Neural-network predictions (not simulated directly):

We ran ML-r²SCAN+rVV10 on Sc5HfN5 (C2/m) and found that its ωp is 3.79 eV.